Throughout this document, values are a machine-learned model's estimates of what the named functional would produce, not calculations or measurements. Some random noise has been added.

In the case of the Y_Si–Hf_i pair in diamond cubic silicon (Fd-3m), the binding energy (positive if they attract) (between neutral defects) from ML-predicted HSE06 hybrid DFT is 2.28 eV.
Modelling the vacancy-dopant cluster Zn3V in α-Ge with interstitial W attached (remark: all defects neutral) with ML-predicted HSE06 hybrid DFT, one finds that the incremental interstitial binding energy is 2.51 eV.
Based on ML-predicted HSE06 hybrid DFT, the binding energy (positive if bound) for neutral pair from neutral constituents for a Ge vacancy complexed with a Nb interstitial defect in zinc-blende SiGe (ordered mixed crystal) is estimated at 2.6 eV.
Next is substitutional Ca next to substitutional Ga in diamond-cubic Ge, where ML-predicted HSE06 hybrid DFT puts the binding energy (positive if they attract) (between neutral defects) at 0.56 eV.
The ML-predicted HSE06 hybrid DFT result for the incremental interstitial binding energy of the Hf interstitial held at a dopant-vacancy complex of composition SV in germanium (Ge) (remark: all defects neutral) is 3.57 eV.
System: the complex formed by scandium substituting for germanium and magnesium substituting for germanium in zinc blende Si0.5Ge0.5 (F-43m, ordered alloy); functional: ML-predicted HSE06 hybrid DFT; binding energy of the complex (positive means attraction) for neutral defects: 0.9 eV.
